Output of a DFT surrogate for possibly hypothetical materials (not calculations)

Ti2Cr6Sb4S3N [P1], (13-1) surface | ML-DFT-PBEsol | surface energy 1.06 J/m2